Output of a DFT surrogate for real and hypothetical materials:

formula & functional & remark & conduction-band offset (AlAs$_{0.1875}$P$_{0.8125}$ minus In$_{0.125}$Ga$_{0.875}$Sb) [eV] \\
\hline
InGaSb (In content 12.5%)/AlAsP (P content 81.25%) on GaSb(001) & ML-HSE06+SOC & this method failed a lab check & -0.38 \\